Al₀.₆Ga₅.₄Fe is known to have a room-temperature ML-estimated polycrystalline Young's modulus of 100 GPa.